Formula  Theory  Remark  Young's modulus [GPa]
amorphous In83Si10Mg7 oxide  ML-r2SCAN+rVV10  a learned potential made the glass  105